Approximate values: calculated results with some random noise added.

We consider the bromine interstitial defect at the interface formed by Si0.75Ge0.25 on the (001) face of silicon (1.69×10¹⁴ per cm²) (remark: the alloy is an ordered stand-in), for which the approximate r2SCAN site energy inside Si0.75Ge0.25 with respect to that inside Si is about -0.3 eV.
The entry for sodium diffusing interstitially in bixbyite Y2O3 (Ia-3, singly positive) records the approximate HSE06 3D migration barrier as 1.3 eV.
We consider CdS(110) [F-43m] contacted by Ti3Al(20-21) [P6_3/mmc] (remark: this method failed a lab check: a barrier's change between two metals on one substrate), for which the approximate r2SCAN+rVV10 with HSE06 band edges n-type Schottky barrier height is -0.4 eV.
For antimony diffusing interstitially in rutile GeO2 (P4_2/mnm, net charge +5), approximate r2SCAN gives the barrier to migration in the [0 1 0] direction as 2.7 eV.
Approximate r2SCAN+rVV10 predicts the unrelaxed interfacial cleavage energy for monolayer GeS on Ag(100) to be 1.08 J/m2.
If approximate r2SCAN is used for silicon-vacancy-assisted migration of silicon-site selenium in 3C-SiC (F-43m, net charge 0, unpaired electrons: 2) (remark: In r2SCAN the search met a form with two or more host atoms on other elements' sites, 1.6 eV under the path's top), the resulting 3D migration barrier is 5.53 eV.
In the case of ScB2(10-11) [P6/mmm] on top of Ag3Sn(001) [Pmmn], the interface separation energy from approximate r2SCAN+rVV10 is about 1.46 J/m2.
For a defect pair of germanium substituting for lanthanum and a lanthanum-site vacancy in hexagonal La2O3 (remark: some electrons of Ge_La–v_La(-6) may be the host's own; Ge_La–v_La(-6) may not be converged; Ge_La–v_La can rearrange into a lower defect; the host may rearrange around Ge_La–v_La(-6)), the approximate HSE06 metastable (5−/6−) thermodynamic transition level below the conduction band edge is about 0.86 eV.
The value we adopt for the approximate HSE06 (+/0) thermodynamic transition level below the conduction band edge of a defect pair of tin substituting for hafnium and an oxygen interstitial in monoclinic HfO2 (P2_1/c) is about 4.8 eV.
Result for a defect pair of strontium substituting for lanthanum and a lanthanum-site vacancy in rhombohedral perovskite LaAlO3 (remark: Sr_La–v_La(0) has rearranged away from the named sites; the host may rearrange around Sr_La–v_La(0)), approximate HSE06 level, complex binding energy (energy released on pairing) for neutral pair from neutral constituents: about 0.79 eV.
Approximate r2SCAN puts the (2+/0) thermodynamic transition level above the valence band edge for a defect pair of hydrogen at an interstitial site and hydrogen at an interstitial site in β-Si3N4 (P6_3/m) at about 0.72 eV.
In the approximate r2SCAN+rVV10 with HSE06 band edges description of P42/mnm MgF2(110) on P63/m Ba4Ta2O9(10-12), the CBO (MgF2 − Ba4Ta2O9) is 0.0 eV.
Evaluating the complex binding energy (energy released on pairing) for Fermi energy at the conduction band edge for a defect pair of carbon on a lattice site and silicon on a lattice site in Ge with approximate HSE06 gives 0.3 eV.
In this work, the VBO (In0.625Al0.375As − InP) for In0.625Al0.375As/InP, pseudomorphic on InP(001) at the approximate HSE06 + spin-orbit coupling level is 0.34 eV.
Result for hafnium-vacancy-assisted migration of hafnium-site indium in monoclinic HfO2 (P2_1/c, net charge -5) (remark: The guest and the vacancy have formal charges of one sign, so they may repel, and be kept together only by the definition), approximate HSE06 level, barrier to migration in the [0 0 1] direction: 3.2 eV.
Approximate r2SCAN | a defect pair of niobium substituting for tin and an oxygen-site vacancy in rutile SnO2 (P4_2/mnm) | energy of the lowest-lying structure found with net charge +3 and pair distance 4.67 Å, referenced to the closest pair | 0.12 eV
Method: approximate HSE06; property: (0/−) thermodynamic transition level above the valence band edge; structure: a defect pair of fluorine substituting for oxygen and lanthanum substituting for hafnium in hafnium zirconium oxide (HfZrO4) (Pc, an ordered alloy); value: about 5.2 eV.
Within approximate HSE06, the complex binding energy (energy released on pairing) for neutral pair from neutral constituents for a defect pair of germanium on a lattice site and phosphorus on a lattice site in diamond (C) comes to -1.4 eV.
